# Learned estimates of DFT results for known or invented materials

ML-DFT-r2SCAN predicts that tetragonal ScPt4Al3 (P4/mmm, #123) has a Drude plasma energy ħΩ_p of 6.04 eV.
ML-DFT-r2SCAN predicts that trigonal SnSb4Te7 (P-3m1, #164) has an electronic dielectric permittivity ε_el (r2SCAN meta-GGA) of 31.7.
ML-r²SCAN+rVV10 with HSE06 band edges gives the CaPtO3 (010)/CdCl2 (0001) heterojunction a band offset VBM(CaPtO3) − VBM(CdCl2) of 3.72 eV.
ML-r²SCAN+rVV10 predicts that melt-quenched amorphous In0.77Sn0.14Ga0.09O1.57 (remark: a learned potential made the glass) has an energy of formation of -1.79 eV per atom.
ML-r²SCAN with HSE06 band edges gives a native K interstitial in orthorhombic KBeF3 (Pnma, #62) (Δμ at the growth limit of lowest defect ΔH_f) (remark: further charges may be stable) a defect formation energy at mid-gap of -0.30 eV.
ML-r²SCAN+rVV10 gives melt-quenched amorphous Sn0.74Te0.21Ba0.05O1.95 (remark: a learned potential made the glass) an energy of formation of -1.69 eV per atom.
ML-DFT-r2SCAN predicts that orthorhombic BaAs5 (Pna21, #33) has a bulk elastic modulus of 30.7 GPa.
ML-r²SCAN+rVV10 gives a (10-2) slab of monoclinic Na3LiHf2Se6 (C2/m, #12) an IP of 5.33 eV.